Surrogate-model predictions

Within surrogate r2SCAN+rVV10, TbZn(100) on a Ta₄AlC₃(0001) substrate is found to have an interface separation energy of 3.55 J/m2.

NiAl(111) on a TiS₃(001) substrate was studied in surrogate r2SCAN+rVV10 (remark: this method failed a lab check: work of separation), where its interface separation energy equals 1.72 J/m2.

Within surrogate r2SCAN+rVV10, Ta₂N(0001) on a CoPt(001) substrate is found to have an interface separation energy of 6.46 J/m2.

Within surrogate r2SCAN+rVV10, RbHoS₂(0001) on a trigonal La₂O₃(0001) substrate is found to have an interface separation energy of 0.22 J/m2.